Note: every value here is a machine-learned estimate of the named method's result; none was calculated or measured. Some random noise has been added.

ML-estimated r2SCAN dopant segregation energy for the Fe interstitial at the junction of Zr5Ge3 and Ge(110) (remark: an idealized interface): -3.14 eV.
Going by ML-estimated r2SCAN, the interfacial segregation energy for As substituting for Si at the boundary between Si(001) and a film of amorphous Sc0.8Y0.2O1.5 (remark: an idealized interface; a learned potential made the glass) should be 0.2 eV.
For an extra Al atom between lattice sites sitting between the V3Ge film and the SiGe(110) surface (remark: an idealized interface), ML-estimated r2SCAN gives the segregation energy (negative when the best interface site is more stable than a site inside the semiconductor) as -2.7 eV.
Using ML-estimated r2SCAN, we find that the interfacial segregation energy (energy at the preferred interface site, taking the semiconductor interior as zero) for one Pt atom in an interstitial position at the plane of contact between Zr5Ge3 and Ge(111) (remark: an idealized interface) is -2.5 eV.
For a system consisting of one O atom in an interstitial position at the boundary between SiGe(001) and a film of amorphous ScTaO4 (remark: an idealized interface; a learned potential made the glass), the ML-estimated r2SCAN segregation energy per dopant atom is -0.6 eV.
Our ML-estimated r2SCAN estimate of the interfacial dopant segregation energy for a single B atom replacing Si at the Mo3Ga/Si(111) interface (remark: an idealized interface) is about -0.91 eV.
The ML-estimated r2SCAN interfacial dopant segregation energy for In at a site normally held by Si at the interface that Si(111) forms with HfRh (relaxed from COD 1522742) (remark: an idealized interface) is -0.8 eV.
The ML-estimated r2SCAN best-site segregation energy for Te occupying one Si site in the interfacial region of ReSi (relaxed from COD 4124670)/SiGe(001) (remark: an idealized interface) is about -2.3 eV.
The entry for an interface between CaBi2 and Si(001) containing Pd at an interstitial site (remark: an idealized interface) records the ML-estimated r2SCAN energy of segregation (dopant at the optimal interface site minus dopant in the semiconductor) as -1.6 eV.
Note that the ML-estimated r2SCAN bulk-to-interface transfer energy (dopant energy at the best interface site minus that in the semiconductor) for Zn on a host lattice site in the interfacial region of Ni3Ge/Ge(001) (remark: an idealized interface) is -0.4 eV.
With the ML-estimated r2SCAN functional, the interface segregation energy (lowest-energy interface site minus semiconductor bulk site) for a substitutional Mg atom at an interface site in the Gd3Si5/Si(110) stack (remark: an idealized interface) works out to -3.0 eV.
Question: For a single Se atom replacing Si at the interface between YSi and SiGe(001) (remark: an idealized interface), what is the segregation energy per atom (most stable interface position minus a position inside the semiconductor) in ML-estimated r2SCAN? Answer: -3.72 eV.
For an interface between LaOs2 (relaxed from COD 1537874) and Si(111) containing an extra Zn atom between lattice sites (remark: an idealized interface), the best-site segregation energy (interface minus semiconductor interior) at the ML-estimated r2SCAN level of theory is -2.1 eV.
